ML-r2SCAN+rVV10 gives Er31MoAs16S31Br (space group Pm, no. 6) an elastic shear modulus of 47 GPa.
ML-r2SCAN+U gives SrNi2Sb2O8 (space group I41cd) an elastic shear modulus of 63 GPa.
ML-DFT (r2SCAN) predicts that InCr2Te4 (space group Fd-3m, no. 227) has an elastic shear modulus of 16 GPa.
ML-DFT (r2SCAN) gives FeAg6SnRh4Au8 (space group P4/mmm) an elastic shear modulus of 36 GPa.